Learned estimates of DFT results for materials that may not exist:

(Al2O3)0.398(Sc2O3)0.25(Y2O3)0.204(SiO2)0.148 glass was studied in an ML model of a learned potential, where its dens. equals 3.71 g/cm³.
Within ML-r2SCANh, GaAlTe3 [Cc] (remark: without LO-TO splitting) is found to have a highest-frequency Γ mode without LO–TO splitting of 341 1/cm.
Within ML-r2SCANh, MgAl2C2 [P6_3mc] is found to have a total (electronic + ionic) dielectric constant of 17.6.
The (001) surface of Rb2Hg3SiTe6 [C2/c] was studied in ML-r2SCAN, where its valence band maximum below the vacuum level equals 4.47 eV.
Within ML-r2SCAN, Ti5Zn5Cu6Sn4O20 [C2] is found to have a directionally averaged lattice thermal conductivity κl at 300 K for a monoisotopic composition (Peierls–Boltzmann equation, r2SCAN) of 2.67 W m⁻¹ K⁻¹.
Fddd RuAl2 (001) with a Pm-3m NbO (100) overlayer was studied in ML-r2SCAN+rVV10 with HSE06 band edges (remark: this method failed a lab check), where its Schottky barrier to the conduction band equals 0.81 eV.
The (112) surface of C6H10N2O4 [Ibam] was studied in ML-RPBE, where its RPBE-calculated adsorption energy E_ads for OOH equals 4.47 eV.
Y2Ru3 [P2_1/m] was studied in ML-r2SCAN, where its shear modulus G equals 41.2 GPa.
(CaO)0.81(SiO2)0.19 glass was studied in ML-r2SCAN+rVV10 (remark: a learned potential made the glass), where its elastic modulus (E) equals 73 GPa.
P4_2/mnm GeO2 (110) with a Fm-3m Ag (111) overlayer was studied in ML-r2SCAN+rVV10 with HSE06 band edges (remark: this method failed a lab check), where its Schottky barrier to the conduction band equals 0.23 eV.
Pt3Ru on amorphous SiO2 was studied in ML-r2SCAN (remark: a learned potential made the glass), where its work per unit area to separate the interface without relaxation equals 0.48 J m⁻².
Ti2MnFeRuCu [P4mm] was studied in ML-r2SCAN, where its shear modulus G equals 76 GPa.
Within an ML model of a dielectric-dependent hybrid + SOC, the β-Al0.25In0.25Ga1.5O3/β-Al1.25In0.5Ga0.25O3 heterojunction (substrate: β-Al0.25Ga1.75O3(001)) (remark: this method failed a lab check) is found to have a conduction band lineup (β-Al1.25In0.5Ga0.25O3 measured from β-Al0.25In0.25Ga1.5O3) of 0.41 eV.
LaMnAlO4 [Imma] was studied in ML-r2SCAN, where its estimated band gap equals 1.44 eV.
CsIn5Te8 [C2/m] was studied in ML-r2SCAN, where its total (electronic + ionic) dielectric constant equals 23.5.
Within ML-r2SCAN, HfO2 covered by crystalline Pt3MoC4 (remark: a learned potential made the glass; this method failed a lab check) is found to have an effective gate work function φm,eff of 4.59 eV.